Task: estimate the ML-r²SCAN+rVV10 with HSE06 band edges result for the strontium fluoride (111)/CuAu(101) interface.
Answer: electron barrier 3.95 eV

Task: estimate the ML-r²SCAN+rVV10 result for a neutral C monovacancy (V_{C}) in CSb3 (Pmma, orthorhombic) (in the carbon-rich limit).
Answer: formation energy 1.69 eV

Q: What does ML-r²SCAN+rVV10 give for SnPdNi2 (Fm-3m, cubic)?
A: The bulk modulus is 186 GPa.

Q: What does ML-RPBE give for the (111) surface of Sc3Zn3N (Fd-3m)?
A: The adsorption energy of CH3 by RPBE is -0.27 eV.

Q: What does ML-r²SCAN+rVV10 give for ScCuCsBr6(0 3 -2) surface (P1, triclinic)?
A: The surface energy is 0.20 J/m².

Task: estimate the ML-r²SCAN, quasi-harmonic to first order result for NdVO4 (neodymium vanadate) (C2, monoclinic).
Answer: mean linear thermal expansion at 300 K by r2SCAN 7.2 10⁻⁶/K

Task: estimate the ML-r²SCAN+rVV10 result for ScTbSiO5 (Pm, monoclinic).
Answer: formation energy -3.64 eV per atom

Q: What does an ML model of a dielectric-dependent hybrid + spin-orbit coupling give for CaHfO3/SrHf0.25Ti0.75O3 on SrTiO3(001) (remark: this method failed a lab check)?
A: The electron barrier from the first layer into the second is -2.62 eV.

Task: estimate the ML-r²SCAN result for AlLiSiO4(0 1 0) surface (Pnma, orthorhombic).
Answer: ionization energy 6.74 eV

Task: estimate the ML-HSE result for ScLuO4 (C2/c, monoclinic).
Answer: electronic permittivity 3.96

Q: What does ML-r²SCAN give for BaIrMn3 (I4mm)?
A: The phonon-limited resistivity at 300 K is 69 μΩ cm.

Task: estimate the ML-r²SCAN result for In3Cu4Nd2 (C2/m, monoclinic).
Answer: shear modulus 35.8 GPa

Task: estimate the ML-r²SCAN result for the Fe3Sc/amorphous hafnium silicate interface (remark: a learned potential made the glass; this method failed a lab check).
Answer: effective work function 3.87 eV

Q: What does ML-r²SCAN+rVV10 give for SnMgLi2Se4 (I-4, tetragonal)?
A: The mean linear thermal expansion at 300 K is 9.7 ppm/K.

Q: What does ML-r²SCAN with HSE06 band edges give for the barium monosilicide/germanium(100) interface (remark: this method failed a lab check)?
A: The electron barrier is 0.47 eV.

Task: estimate the ML-r²SCAN result for Nb7B8Mo3N5 (F-43m).
Answer: mean linear thermal expansion at 300 K 5.5 ppm/K